Rough figures, taken from calculations and perturbed at random

monoclinic HfO2 (P21/c), complex of Y replacing a Hf atom and a Cu_i interstitial by approximate HSE06 -> 0/-2 level relative to the VBM 5.23 eV